# Neural-network predictions (not simulated directly)

compound, space group, system, theory, antisite pair formation energy (nearby sites) [eV]
Ca2In2S5, P-3m1, "Ca and S on each other's sites, charge: 0", ML-r²SCAN+rVV10, 4.64
ErRu3Si2, Imma, "Si and Ru on each other's sites, charge: 0", ML-r²SCAN, 1.92
Sr4MnRuO8, Cmmm, "Ru/Sr site exchange, charge: 0", ML-r²SCAN, 4.83
SrPd5Ga2, Immm, "Pd/Sr site exchange, charge: 0", ML-r²SCAN, 3.24
ErAgSb2, P4/nmm, "Sb/Ag site exchange, charge: 0", ML-r²SCAN+rVV10, 2.04
Sm2Mo2C3, P21/c, "Mo and Sm on each other's sites, charge: 0", ML-r²SCAN, 3.92
Zr2Ag2O5, Pna21, "Ag and Zr on each other's sites, charge: 0", ML-r²SCAN, 1.83
PtSc, Pm-3m, "Sc/Pt site exchange, charge: 0", ML-r²SCAN, 3.01
ErCu2Si2, P4/nmm, "Cu and Si on each other's sites, charge: 0", ML-r²SCAN, 0.86
ScV4In3O16, P-4m2, "Sc/V site exchange, charge: 0", ML-r²SCAN, 2.73
Sb5Sn4, P4mm, "Sn/Sb site exchange, charge: 0", ML-r²SCAN, 0.16
BaMg2Al2, I4/mmm, "Al/Mg site exchange, charge: 0", ML-r²SCAN, 0.41